Estimated by a model fitted to DFT

monoclinic HfO2 (P21/c, no. 14), (P_Hf + Fe_i) complex | estimated HSE06 (remark: shallow levels aren't counted) | charge-state transition level (5+/4+) referenced to the VBM: 0.73 eV
α-quartz SiO2, (Al_Si + Be_Si) complex | surrogate HSE06 (remark: shallow levels aren't counted) | charge-state transition level (0/−) referenced to the VBM: 1.9 eV
cubic ZnTe, (Ni_Zn + Cl_i) complex | ML-estimated HSE06 (remark: shallow levels aren't counted) | charge-state transition level (+/−) referenced to the VBM: 0.51 eV
ZrHfO4 (Pc, no. 7), (N_O + C_i) complex, ordered alloy structure | estimated HSE06 (remark: shallow levels aren't counted) | charge-state transition level (+/−) referenced to the VBM: 3.5 eV